Machine-learning estimates, not calculations

We ran ML-DFT (r2SCAN) on migration of the P interstitial in bulk 2H-WS₂ (q = +1) and found that its migration barrier is 0.87 eV.